Estimates for ideal, clean interfaces

{"compound": "rhombohedral PtCoO2(0001)/cubic PrMg(111) stack", "method": "ML-estimated r2SCAN+rVV10", "work of separation [J/m²]": 5.32}
{"compound": "Pa-3 SrN2O6(110) on F-43m CdTe(110)", "method": "ML-estimated r2SCAN+rVV10", "work of separation [J/m²]": 0.29}
{"compound": "cubic YPt2(100)/cubic NbRh3(110) stack", "method": "ML-estimated r2SCAN+rVV10", "work of separation [J/m²]": 3.84}
{"compound": "Fm-3m HoS(100) on P42/mbc PdSe(001)", "method": "ML-estimated r2SCAN+rVV10", "remark": "this method failed a lab check: work of separation", "work of separation [J/m²]": 1.66}
{"compound": "tetragonal iridium oxide (100)/orthorhombic SrSi6N8(100) stack", "method": "ML-estimated r2SCAN+rVV10", "remark": "this method failed a lab check: work of separation", "work of separation [J/m²]": 2.86}
{"compound": "cubic Ir3Ge7(100)/cubic Ti3AlC(110) stack", "method": "ML-estimated r2SCAN+rVV10", "work of separation [J/m²]": 4.34}
{"compound": "orthorhombic titanium digermanide (001)/cubic cobalt monosilicide (110) stack", "method": "ML-estimated r2SCAN+rVV10", "work of separation [J/m²]": 2.53}
{"compound": "orthorhombic BaAg2(121)/cubic LaZn(110) stack", "method": "ML-estimated r2SCAN+rVV10", "work of separation [J/m²]": 1.32}
{"compound": "cubic ZrRh3(100)/tetragonal dimolybdenum boride (001) stack", "method": "ML-estimated r2SCAN+rVV10", "work of separation [J/m²]": 5.94}
{"compound": "nickel monoaluminide (110)/B-terminated aluminium diboride-structured titanium diboride (0001) stack", "method": "ML-estimated r2SCAN+rVV10", "remark": "this method has passed no lab check, and failed one on pairs that react", "work of separation [J/m²]": 3.89}
{"compound": "monoclinic Cu2SiS3(010)/tetragonal copper zinc germanium sulfide (103) stack", "method": "ML-estimated r2SCAN+rVV10", "work of separation [J/m²]": 0.77}
{"compound": "Fm-3m AcH2(110) on R-3c LaAlO3(11-20)", "method": "ML-estimated r2SCAN+rVV10", "remark": "this method failed a lab check: work of separation", "work of separation [J/m²]": 1.16}
{"compound": "tetragonal iron palladium (001)/cubic cobalt disilicide (111) stack", "method": "ML-estimated r2SCAN+rVV10", "work of separation [J/m²]": 4.51}
{"compound": "hexagonal zirconium diboride (0001)/trigonal BaMg2Sb2(0001) stack", "method": "ML-estimated r2SCAN+rVV10", "remark": "this method failed a lab check: work of separation", "work of separation [J/m²]": 1.94}
{"compound": "AgMg(110) on Si-ended V3Si(111) (A15 structure)", "method": "ML-estimated r2SCAN+rVV10", "remark": "this method has passed no lab check, and failed one on pairs that react", "work of separation [J/m²]": 2.27}
{"compound": "cubic SrPd2(111)/trigonal calcium magnesium nitride (0001) stack", "method": "ML-estimated r2SCAN+rVV10", "remark": "this method failed a lab check: work of separation", "work of separation [J/m²]": 1.13}
{"compound": "orthorhombic Ag3Sn(001)/orthorhombic silicon diselenide (100) stack", "method": "ML-estimated r2SCAN+rVV10", "remark": "this method failed a lab check: work of separation", "work of separation [J/m²]": 0.25}
{"compound": "orthorhombic TaNi3(001)/orthorhombic YCuS2(100) stack", "method": "ML-estimated r2SCAN+rVV10", "remark": "this method failed a lab check: work of separation", "work of separation [J/m²]": 1.75}
{"compound": "orthorhombic Cu3AsS4(010)/tetragonal germanium dioxide (110) stack", "method": "ML-estimated r2SCAN+rVV10", "work of separation [J/m²]": 0.72}
{"compound": "orthorhombic titanium digermanide (010)/hexagonal scandium diboride (0001) stack", "method": "ML-estimated r2SCAN+rVV10", "work of separation [J/m²]": 3.33}
{"compound": "hexagonal aluminum diboride (10-11)/tetragonal SrGa4(101) stack", "method": "ML-estimated r2SCAN+rVV10", "work of separation [J/m²]": 1.78}
{"compound": "cubic MgAg(100)/cubic aluminum(110) stack", "method": "ML-estimated r2SCAN+rVV10", "work of separation [J/m²]": 1.93}
{"compound": "hexagonal tungsten diboride (0001)/rhombohedral sodium yttrium sulfide (0001) stack", "method": "ML-estimated r2SCAN+rVV10", "remark": "this method failed a lab check: work of separation", "work of separation [J/m²]": 0.48}
{"compound": "tungsten(110)/Co2Si-structured dinickel silicide (101) stack", "method": "ML-estimated r2SCAN+rVV10", "remark": "this method has passed no lab check, and failed one on pairs that react", "work of separation [J/m²]": 4.84}
{"compound": "P63/mmc Zr(0001) on Pnma LaScO3(100)", "method": "ML-estimated r2SCAN+rVV10", "remark": "this method failed a lab check: work of separation", "work of separation [J/m²]": 2.12}
{"compound": "trigonal BaMg2Bi2(10-11)/orthorhombic RuGa2(111) stack", "method": "ML-estimated r2SCAN+rVV10", "work of separation [J/m²]": 1.32}
{"compound": "cubic molybdenum(100)/cubic lead(111) stack", "method": "ML-estimated r2SCAN+rVV10", "work of separation [J/m²]": 2.71}
{"compound": "tetragonal TaNi2(001)/cubic MgSe2(110) stack", "method": "ML-estimated r2SCAN+rVV10", "remark": "this method failed a lab check: work of separation", "work of separation [J/m²]": 2.7}
{"compound": "rhombohedral antimony(0001)/trigonal ThCu2P2(10-11) stack", "method": "ML-estimated r2SCAN+rVV10", "remark": "this method failed a lab check: work of separation", "work of separation [J/m²]": 0.61}
{"compound": "cubic lithium(110)/trigonal titanium disulfide (0001) stack", "method": "ML-estimated r2SCAN+rVV10", "remark": "this method failed a lab check: work of separation", "work of separation [J/m²]": 2.25}
{"compound": "cubic cobalt aluminide (110)/cubic calcium fluoride (111) stack", "method": "ML-estimated r2SCAN+rVV10", "remark": "this method failed a lab check: work of separation", "work of separation [J/m²]": 0.38}
{"compound": "P63/mcm Zr5Si3(10-10) on Pm-3m ZrRh3(110)", "method": "ML-estimated r2SCAN+rVV10", "work of separation [J/m²]": 5.35}